Estimated by a model fitted to DFT

At the ML-r2SCAN+rVV10 level, bcc Ta(111) on tetragonal AlInP₂(001) [zincblende (100)] (remark: this method failed a lab check: work of separation) shows a work of separation of 3.49 J/m².
According to ML-r2SCAN+rVV10, P63/mmc Os(10-11) on P4/mbm V3B2(100) has a work of separation of 5.94 J/m².
According to ML-r2SCAN+rVV10, hexagonal Be(101̄1) on WC-type ZrTe(101̄1) has a work of separation of 2.29 J/m².
According to ML-r2SCAN+rVV10, P-3m1 BaMg2Sb2(10-11) on P42/mnm MgSb2O6(100) has a work of separation of 0.97 J/m².
At the ML-r2SCAN+rVV10 level, cubic RuAl(100) on monoclinic LuNbO₄(110) (remark: this method failed a lab check: work of separation) shows a work of separation of 1.72 J/m².
According to ML-r2SCAN+rVV10, cubic LaP(100) on cubic RuGe(100) has a work of separation of 1.84 J/m².
At the ML-r2SCAN+rVV10 level, hexagonal SrAg₅(0001) on SiO₂(101) [P4₁2₁2] (remark: this method failed a lab check: work of separation) shows a work of separation of 2.09 J/m².
According to ML-r2SCAN+rVV10, orthorhombic Pd₃Te₂(110) on orthorhombic OsP₂(010) (remark: this method failed a lab check: work of separation) has a work of separation of 2.1 J/m².